Surrogate-model predictions

* Fm-3m ZrN(100) on I4/m Nb5Se4(100): ML-r2SCAN+rVV10 work of separation 0.8 J/m²